A fitted model's guesses for materials that may not exist (not simulated directly)

crystal & functional & interface dipole [eV] \\
\hline
tetragonal HgI$_2$(001)/rhombohedral As$_2$Te$_3$(0001) interface & ML-r²SCAN+rVV10 & 0.01 \\
tetragonal Pd$_4$Se(001)/rhombohedral LaAlO$_3$(01$\bar{1}$2) interface & ML-r²SCAN+rVV10 & 1.87 \\
P-4m2 InGaAs2(100) [zincblende (110)] on R-3m KLaTe2(01-12), fit 2 & ML-r²SCAN+rVV10 & 0.80 \\
rhombohedral CuRhO$_2$(01$\bar{1}$2)/cubic CuCl(110) interface & ML-r²SCAN+rVV10 & 0.10 \\
P-4m2 AlInAs2(100) [zincblende (110)] on R-3 ZnPdF6(01-12) & ML-r²SCAN+rVV10 & -2.73 \\
hexagonal Mg(10$\bar{1}$1)/monoclinic Ta$_2$O$_5$(100) interface & ML-r²SCAN+rVV10 & -0.62 \\
SiO$_2$(100) (P4$_1$2$_1$2)/monoclinic YTaO$_4$(11$\bar{1}$) interface & ML-r²SCAN+rVV10 & 1.62 \\
orthorhombic Bi$_2$S$_3$(100)/SiO$_2$(110) (I$\bar{4}$2d) interface, coincidence cell 2 & ML-r²SCAN+rVV10 & -2.52 \\
Pm-3m PrHg(110) on P42/nmc ZrO2(001), fit 2 & ML-r²SCAN+rVV10 & -0.63 \\
cubic Y$_2$Ti$_2$O$_7$(100)/rhombohedral AlF$_3$(0001) interface & ML-r²SCAN+rVV10 & -2.91 \\
P63/mmc Hf(10-10) on Pmc21 AlGaN2(100) [wurtzite (11-20)] & ML-r²SCAN+rVV10 & -0.10 \\
cubic Ir(100)/orthorhombic Bi$_2$SiO$_5$(100) interface & ML-r²SCAN+rVV10 & 0.28 \\
orthorhombic SnWO$_4$(110)/cubic CaSe(100) interface & ML-r²SCAN+rVV10 & 0.42 \\
rhombohedral Ba$_3$Nb$_2$O$_8$(0001)/tetragonal Bi$_2$O$_2$Te(112) interface & ML-r²SCAN+rVV10 & -2.23 \\
hexagonal WN(0001)/tetragonal Ba$_4$Sb$_2$O(001) interface & ML-r²SCAN+rVV10 & 2.97 \\
cubic Yb(110)/SiC(110) (F$\bar{4}$3m) interface & ML-r²SCAN+rVV10 & -2.39 \\